Within ML-r²SCAN, the (100) surface of Ti4C [Pm-3m] is found to have a surface energy per unit area of 1.9 J/m^2.
The (001) surface of Sc5Nb3PSe11 [P2/m] was studied in ML-r²SCAN, where its surface energy per unit area equals 0.2 J/m^2.
A (10-11) slab of Ca<sub>2</sub>ClH<sub>3</sub> [P-3m1, No. 164] was studied in ML-r²SCAN, where its surface energy per unit area equals 0.5 J/m^2.
A (001) slab of O<sub>4</sub>Pa<sub>4</sub>Ta [I4/m, No. 87] was studied in ML-r²SCAN, where its surface energy per unit area equals 1.4 J/m^2.
The (110) surface of Au3Ge [Pm-3m] was studied in ML-LDA, where its surface energy per unit area equals 0.9 J/m^2.
A (118) slab of Ge<sub>2</sub>Ti [I4<sub>1</sub>/amd, No. 141] was studied in ML-r²SCAN, where its surface energy per unit area equals 1.2 J/m^2.
Within ML-r²SCAN, the (111) surface of NbVRe2 [Fm-3m] is found to have a surface energy per unit area of 3.6 J/m^2.
A (110) slab of Cl<sub>4</sub>LiNd [I4<sub>1</sub>/a, No. 88] was studied in ML-r2SCAN+rVV10, where its surface energy per unit area equals 0.4 J/m^2.
A (100) slab of InNa<sub>2</sub>S<sub>4</sub>Ti [P2/m, No. 10] was studied in ML-r²SCAN, where its surface energy per unit area equals 0.4 J/m^2.
A (110) slab of As<sub>5</sub>Ca<sub>3</sub>Ho<sub>2</sub> [Cmc2<sub>1</sub>, No. 36] was studied in ML-r²SCAN, where its surface energy per unit area equals 0.7 J/m^2.
Within ML-r²SCAN, a (11-20) slab of Mg<sub>5</sub>SSe<sub>3</sub>Te [R-3m, No. 166] is found to have a surface energy per unit area of 0.5 J/m^2.
Within ML-r²SCAN, a (130) slab of AcF<sub>5</sub>Rb<sub>2</sub> [Cmcm, No. 63] is found to have a surface energy per unit area of 0.3 J/m^2.
A (001) slab of LaSrTl<sub>2</sub> [P4/mmm, No. 123] was studied in ML-r²SCAN, where its surface energy per unit area equals 0.7 J/m^2.
A (02-21) slab of CdSe<sub>2</sub>Zn [R32, No. 155] was studied in ML-r2SCAN+rVV10, where its surface energy per unit area equals 0.4 J/m^2.
Within ML-r²SCAN, a (10-10) slab of B<sub>3</sub>Li<sub>7</sub>Zn<sub>2</sub> [P-3m1, No. 164] is found to have a surface energy per unit area of 0.6 J/m^2.
A (01-18) slab of AlCo<sub>4</sub>Cr<sub>2</sub>Ge [R-3m, No. 166] was studied in ML-r²SCAN, where its surface energy per unit area equals 2.4 J/m^2.